| formula | symmetry | functional | estimated VBM–CBM gap [eV] |
|---|---|---|---|
| Ge1 O48 Sn16 Zn15 | R3 | ML-HSE06 | 1.6 |